These calculated values have been blurred a little, so none is exact

[approximate HSE06] monoclinic HfO2, tungsten on the hafnium site beside a strontium atom occupying a hafnium site (remark: the host may rearrange around Sr_Hf–W_Hf(+2); the host may rearrange around Sr_Hf(0)): stabilization energy of the pair in Sr_Hf(0) + W_Hf(+2) → Sr_Hf–W_Hf(+2) = 0.79 eV